Output of a DFT surrogate for possibly hypothetical materials.

1. orthorhombic RhAsSe (#31): ML-r2SCAN solar absorptance at zero transmittance 53 %
2. cubic NbWRe₂ (#225): ML-r2SCAN solar absorptance at zero transmittance 36 %
3. Zn9Cu9Pt2Au4 (Pbcm): ML-r2SCAN solar absorptance at zero transmittance 23 %
4. cubic Ga₅Te₈ (#216): ML-r²SCAN+rVV10 solar absorptance at zero transmittance 69 %